Estimates from a network trained on simulations for possibly hypothetical materials.

C8H6Br2MgN4 (Cmcm) by ML-r²SCAN+rVV10 → DOS effective mass m$_{d}$* of the conduction band 4.6 m₀
Ba$_{7}$F$_{34}$MnSc$_{6}$ (No. 12) by ML-r²SCAN+U → DOS effective mass m$_{d}$* of the conduction band 14.8 m₀
RbH$_{15}$C$_{8}$O$_{8}$ (No. 4) by ML-r²SCAN+rVV10 → DOS effective mass m$_{d}$* of the conduction band 5.0 m₀
MgRa$_{2}$S$_{4}$ (No. 139) by ML-r²SCAN+rVV10 → DOS effective mass m$_{d}$* of the conduction band 1.46 m₀